Estimates from a network trained on simulations for known or invented materials (not first-principles results)

Crystal & Space group & Method & Imaginary part of the interband dielectric function at 2 eV \\
\hline
Ca2CuGa4Sn3 & C2/m, #12 & ML-DFT (r2SCAN) & 27.0 \\
La3GaO & Cmcm, #63 & ML-DFT (r2SCAN) & 17.7 \\
La4TiAl6VZn8 & P-4m2, #115 & ML-DFT (r2SCAN) & 23.8 \\
PrVSi & I4/mmm & ML-DFT (r2SCAN) & 17.9 \\
AgFe4Ru & F-43m, #216 & ML-DFT (r2SCAN) & 26.6 \\
Hf3Mg35Fe7Co & P4/mmm, #123 & ML-DFT (r2SCAN) & 21.9 \\
ZnIn14Ga & Cmmm, #65 & ML-DFT (r2SCAN) & 12.7 \\
Hf2RuSi2 & Immm, #71 & ML-DFT (r2SCAN) & 18.2 \\